These calculated values have been blurred a little, so none is exact.

If you need the Ec(film) - Ec(substrate) for the cubic AlAs(110)/trigonal BiPO₄(101̄0) interface, approximate r²SCAN+rVV10 with HSE06 band edges gives about -0.01 eV.
Our approximate r²SCAN+rVV10 with HSE06 band edges estimate of the Ec(film) - Ec(substrate) for the orthorhombic La₂TiO₅(001)/cubic Cu₃TaS₄(110) interface is 0.66 eV.
Approximate r²SCAN+rVV10 with HSE06 band edges predicts the Ec(film) - Ec(substrate) for the rhombohedral BaTiF₆(101̄0)/tetragonal ZrO₂(001) interface to be about -1.70 eV.
Note that the approximate r²SCAN+rVV10 with HSE06 band edges Ec(film) - Ec(substrate) for the monoclinic XeF₃(010)/cubic CdSe(100) interface is 0.18 eV.
Approximate r²SCAN+rVV10 with HSE06 band edges puts the Ec(film) - Ec(substrate) for P63mc CdS(10-10) on C2/c Y2SiO5(10-1) at -2.1 eV.
Within approximate r²SCAN+rVV10 with HSE06 band edges, the Ec(film) - Ec(substrate) for the rhombohedral KSmS₂(101̄4)/tetragonal CuBSe₂(110) interface (remark: 4f levels left out) comes to -0.2 eV.
The Ec(film) - Ec(substrate) for the cubic InP(110)/1:2 ordered perovskite Ba₃MgNb₂O₉(112̄0) interface, according to approximate r²SCAN+rVV10 with HSE06 band edges, is about 0.27 eV.
For the tetragonal FeGa₃(001)/half-Heusler NbFeSb(100) interface, approximate r²SCAN+rVV10 with HSE06 band edges gives the Ec(film) - Ec(substrate) as about 0.03 eV.
Our approximate r²SCAN+rVV10 with HSE06 band edges estimate of the Ec(film) - Ec(substrate) for the hexagonal BN(0001)/cubic CeO₂(111) interface is 3.46 eV.
For the Ec(film) - Ec(substrate) for the orthorhombic Ta₃N₅(001)/orthorhombic K₂Se₃(100) interface, the approximate r²SCAN+rVV10 with HSE06 band edges value is 0.56 eV.
If approximate r²SCAN+rVV10 with HSE06 band edges is used for P3121 BaZnO2(01-12) on P-43m Cu3TaTe4(100), the resulting Ec(film) - Ec(substrate) is about 1.17 eV.
